Estimates for ideal, clean interfaces

We ran ML-predicted r²SCAN+rVV10 on ScPd3 (110) deposited on Ti (10-11) and found that its work of separation is 4.5 J/m².
We ran ML-predicted r²SCAN+rVV10 on LaPb3 (111) deposited on Al (100) and found that its work of separation is 1.36 J/m².
We ran ML-predicted r²SCAN+rVV10 on Ca (100) deposited on NaMgAs (101) (remark: this method failed a lab check: work of separation) and found that its work of separation is 0.78 J/m².
When AuSn (0001) deposited on YB6 (111) is calculated with ML-predicted r²SCAN+rVV10, the work of separation is 1.56 J/m².
We ran ML-predicted r²SCAN+rVV10 on LuPO4 (100) deposited on MgBr2 (0001) and found that its work of separation is 0.22 J/m².
When P4132 Ta3Al2C(100) on P-421c Pd4S(001) is calculated with ML-predicted r²SCAN+rVV10, the work of separation is 4.97 J/m².
When Hf3Al3C5 (0001) deposited on SrHg (100) is calculated with ML-predicted r²SCAN+rVV10, the work of separation is 2.1 J/m².
When Ti2GaC (10-10) deposited on Nb2AlC (10-10) is calculated with ML-predicted r²SCAN+rVV10, the work of separation is 4.68 J/m².
We ran ML-predicted r²SCAN+rVV10 on Fm-3m NbN(100) on I4/mcm Ba3TiS5(001) (remark: this method failed a lab check: work of separation) and found that its work of separation is 0.9 J/m².
When NiSb (0001) deposited on CaMg2As2 (10-11) is calculated with ML-predicted r²SCAN+rVV10 (remark: this method failed a lab check: work of separation), the work of separation is 1.57 J/m².
We ran ML-predicted r²SCAN+rVV10 on VIr3 (100) deposited on GeSb2Te4 (0001) (remark: this method failed a lab check: work of separation) and found that its work of separation is 2.14 J/m².
We ran ML-predicted r²SCAN+rVV10 on Fm-3m CoSi2(110) on Cmc21 SrBi2Ta2O9(100) (remark: this method failed a lab check: work of separation) and found that its work of separation is 1.97 J/m².